ML-r²SCAN with HSE06 band edges gives the hydrogen interstitial in indium gallium zinc oxide (ZnInGaO₄) (No. 63) (remark: further charges may be stable) a charge-state transition level (+1/0) referenced to the VBM of 2.71 eV.